# Output of a DFT surrogate for known or invented materials

Formula; Theory; Remark; WF_eff [eV]
Ni₃Ta deposited on a-SiO₂; ML-DFT-r2SCAN; "a learned potential made the glass; this method failed a lab check"; 4.27
crystalline Mo₃Ni deposited on a-ZrO₂; ML-DFT-r2SCAN; "a learned potential made the glass; this method failed a lab check"; 4.01
RhIn deposited on a-Al₂O₃; ML-DFT-r2SCAN; "a learned potential made the glass; this method failed a lab check"; 4.19
crystalline PdRe deposited on a-Al₂O₃; ML-DFT-r2SCAN; "a learned potential made the glass; this method failed a lab check"; 4.81
Ru₃Ir deposited on a-HfO₂, interfacial oxygen 7 nm⁻²; ML-DFT-r2SCAN; "a learned potential made the glass; this method failed a lab check"; 5.60
largely disordered Hf₃Pd deposited on a-ZrO₂, interfacial oxygen 4.5 nm⁻²; ML-DFT-r2SCAN; "a learned potential made the glass; this method failed a lab check"; 3.56
crystalline MgMo deposited on a-HfO₂, interfacial oxygen 2 nm⁻²; ML-DFT-r2SCAN; "a learned potential made the glass; this method failed a lab check"; 3.58
largely disordered Lu₃W deposited on a-Al₂O₃; ML-DFT-r2SCAN; "a learned potential made the glass; this method failed a lab check"; 3.32